Machine-learning estimates (not simulated directly)

ML-r2SCAN predicts that the neutral O vacancy (V_O) in BaBi₄Cu₃O₁₂ (space group #204) has a change of the net moment by a vacancy of 0.00 μB. ML-r2SCAN gives the neutral Cu vacancy (V_Cu) in Sr₄MgCu₃ (space group #25) a change of the net moment by a vacancy of 0.00 μB. ML-HSE06 gives the neutral O vacancy (V_O) in Ag₄Be₈W₃O₁₆ (space group #164) a change of the net moment by a vacancy of 0.00 μB. ML-r2SCAN gives a neutral O vacancy in PbBi2O4 (space group C2/m) a change of the net moment by a vacancy of 0.00 μB. ML-r2SCAN gives the neutral N vacancy (V_N) in CaThN₂ (space group #227) a change of the net moment by a vacancy of 0.01 μB. ML-r2SCAN predicts that the neutral Te vacancy (V_Te) in Hg₂ZnTe₃ (space group #9) has a change of the net moment by a vacancy of 0.00 μB. ML-r2SCAN gives the neutral O vacancy (V_O) in K₂MoO₄ (space group #62) a change of the net moment by a vacancy of 0.00 μB. ML-r2SCAN+rVV10 predicts that a neutral N vacancy in C15H17N5S2 (space group P-1) has a change of the net moment by a vacancy of 0.98 μB.